Estimates, from a fitted model

The ML-estimated thermal conductivity λ of KSbBrO3F3 is 0.93 W/(m K).
ZnFPbBiS$_3$ sample notes — ML-estimated room-temperature thermal conductivity should be 0.58 W/(m K).
In Zr1.03Se1.6S0.4 the ML-estimated thermal conductivity is 10.2 W/(m K) at room temperature.
Furthermore, Co$_2$Er$_7$Te$_2$ exhibits an ML-estimated heat conductivity of 2.21 W/(m K).